Estimates for ideal, clean interfaces

## Pm-3m ScPt3(100) on Pnma Cr3C(011)
estimated r2SCAN+rVV10 results
W_sep: 4.61 J/m2